RuGa on Si(111), with segregated Ag
functional: ML-r2SCAN with HSE06 band edges
remark: this method failed a lab check
Φ<sub>Bn</sub>: 0.6 eV

NaGd<sub>2</sub>Er<sub>2</sub>AuO<sub>14</sub> (space group P1, #1)
functional: ML-r2SCAN+rVV10
remark: 4f levels left out
predicted band gap: 1.8 eV

Ti7WO8 (space group Fm-3m)
functional: ML-HSE06
predicted band gap: 0.0 eV

Fe<sub>2</sub>PdAg(100) surface (space group I4/mmm, #139)
functional: ML-RPBE
ΔE<sub>ads</sub>(OOH) at the RPBE level: 3.0 eV

SrAg<sub>2</sub>InSe<sub>4</sub> (space group I-42m, #121)
functional: ML-r2SCAN
bulk elastic modulus: 49 GPa

Be9Ge2S8 (space group R3m), (11-20) surface
functional: ML-r2SCAN
ionization potential (IP): 5.2 eV

Na<sub>3</sub>CoP<sub>2</sub>Se<sub>5</sub> (space group P-1, #2), vacant Se site, growth conditions giving the lowest defect formation energy
functional: ML-r2SCAN+rVV10 with HSE06 band edges
remark: further charges may be stable
formation energy with the Fermi level at midgap: 1.1 eV

Ca<sub>3</sub>MgSnTe<sub>5</sub> (space group P3m1, #156), S interstitial
functional: an ML model of the study of a defect (r2SCAN+rVV10, against HSE06's band edges, with one trapped carrier's self-interaction removed)
remark: further charges may be stable
defect formation energy for a midgap Fermi level, minimized over the allowed atomic chemical potentials: 1.5 eV

IrTh<sub>4</sub>S<sub>3</sub> (space group I4/mmm, #139)
functional: ML-r2SCAN+rVV10
formation enthalpy: -1.8 eV/atom

CoAl(110) on Si-terminated La<sub>2</sub>SiO<sub>5</sub>(010)
functional: ML-r2SCAN+rVV10
remark: this method failed a lab check
ideal work of separation (W<sub>sep</sub>): 1.0 J/m2

La3Mo6CS9 (space group C2/m), (100) surface
functional: ML-r2SCAN
specific surface energy: 0.8 J/m2

Mo3MnB4 (space group Pmm2), (001) surface
functional: ML-r2SCAN
specific surface energy: 2.7 J/m2

NaLaHf<sub>2</sub>S<sub>6</sub>(010) surface (space group C2/m, #12), from the bulk band edges
functional: ML-HSE06
ionization potential (IP): 6.3 eV

NiMnNb<sub>4</sub>O<sub>12</sub> (space group C2, #5)
functional: ML-r2SCAN+U
hole effective mass m<sub>h</sub>*: 18 m_e

SrNi<sub>2</sub>In (space group R-3m, #166)
functional: ML-r2SCAN
predicted band gap: 0.0 eV

Se<sub>5</sub>H<sub>6</sub>N<sub>2</sub>NiO<sub>6</sub> (space group R3, #146)
functional: ML-HSE06
predicted band gap: 4.0 eV

amorphous Si77Mg23 oxynitride with 7% N
functional: an ML model of a learned potential
density ρ: 2.4 g/cm^3

Pt(111) on ThO<sub>2</sub>(111)
functional: ML-r2SCAN+rVV10
remark: this method failed a lab check
ideal work of separation (W<sub>sep</sub>): 1.3 J/m2

amorphous Al50Si42B8 oxide
functional: ML-r2SCAN
remark: a learned potential made the glass
DC dielectric constant: 5.6

Y<sub>0.5</sub>Bi<sub>0.5</sub>GaO<sub>3</sub>/K<sub>0.5</sub>Na<sub>0.5</sub>Ta<sub>0.25</sub>Nb<sub>0.75</sub>O<sub>3</sub> on a (001) BaZr<sub>0.25</sub>Ge<sub>0.75</sub>O<sub>3</sub> substrate
functional: an ML model of a dielectric-dependent hybrid+SOC
remark: this method failed a lab check
conduction band offset E<sub>c</sub>(K<sub>0.5</sub>Na<sub>0.5</sub>Ta<sub>0.25</sub>Nb<sub>0.75</sub>O<sub>3</sub>) − E<sub>c</sub>(Y<sub>0.5</sub>Bi<sub>0.5</sub>GaO<sub>3</sub>): -1.8 eV

Al0.1875Ga0.8125As/Hg0.125Cd0.3125Mg0.5625S on GaAs(001)
functional: ML-HSE06+SOC
remark: this method failed a lab check
valence band offset E<sub>v</sub>(Al<sub>0.1875</sub>Ga<sub>0.8125</sub>As) − E<sub>v</sub>(Hg<sub>0.125</sub>Cd<sub>0.3125</sub>Mg<sub>0.5625</sub>S): 1.7 eV

Cu<sub>2</sub>WO<sub>4</sub> (space group P-1, #2), Ta-on-W substitution
functional: ML-HSE06
remark: further charges may be stable
(0/1-) defect level above the top of the valence band: 0.6 eV

amorphous In59Ge23Mg18 oxide
functional: ML-r2SCAN+rVV10
remark: a learned potential made the glass
E-modulus: 104 GPa

trigonal HfS<sub>2</sub>(0001)/tetragonal RbAlF<sub>4</sub>(100) heterointerface
functional: ML-r2SCAN+rVV10 with HSE06 band edges
valence band offset E<sub>v</sub>(HfS<sub>2</sub>) − E<sub>v</sub>(RbAlF<sub>4</sub>): 2.9 eV

monoclinic AlNaO4Sn (space group P2_1/c)
functional: ML-r2SCAN+U
bulk elastic modulus: 140 GPa

P63/mmc Zr2InN(0001) on R-3m RbSmSe2(10-14)
functional: ML-r2SCAN+rVV10
remark: this method failed a lab check
separation work: 1.3 J/m2

C<sub>12</sub>H<sub>28</sub>Br<sub>12</sub>Cu<sub>6</sub>N<sub>4</sub>Pb (space group R-3, #148)
functional: ML-r2SCAN+rVV10
hole effective mass m<sub>h</sub>*: 10 m_e

InAlP (87.5% In)/GaAsSb (18.75% Sb) on a (110) InAs substrate
functional: ML-HSE06+SOC
remark: this method failed a lab check
conduction band offset E<sub>c</sub>(GaAs<sub>0.8125</sub>Sb<sub>0.1875</sub>) − E<sub>c</sub>(In<sub>0.875</sub>Al<sub>0.125</sub>P): -0.4 eV

Ti<sub>2</sub>TeSe<sub>3</sub> (space group Pm, #6)
functional: ML-r2SCAN+rVV10
formation enthalpy: -1.2 eV/atom

ScVN<sub>2</sub> (space group R-3m, #166)
functional: ML-r2SCAN
formation enthalpy: -1.7 eV/atom

Sr4Ge2IrO10 (space group P21/c), (100) surface
functional: ML-r2SCAN
ionization potential (IP): 3.9 eV

Pt<sub>2</sub>Pd<sub>3</sub>(310) surface (space group I4/mmm, #139)
functional: ML-r2SCAN
specific surface energy: 1.8 J/m2